Estimates for ideal, clean interfaces

{"formula": "film of Pm3̄m YZn(100) on P4/mmm FePt(001)", "xc": "surrogate r2SCAN+rVV10", "interfacial work of separation [J m⁻²]": 3.79}
{"formula": "Ce(001) on YVO4(110) (zircon structure)", "xc": "surrogate r2SCAN+rVV10", "remark": "this method failed a lab check: a work of adhesion's change between two substrates", "interfacial work of separation [J m⁻²]": 1.71}
{"formula": "film of I4₁md NbP(001) on Pm3̄n V₃Si(100)", "xc": "surrogate r2SCAN+rVV10", "interfacial work of separation [J m⁻²]": 5.24}
{"formula": "film of Cmcm TiSi₂(010) on I4/mmm Gd₂BiO₂(001)", "xc": "surrogate r2SCAN+rVV10", "interfacial work of separation [J m⁻²]": 2.54}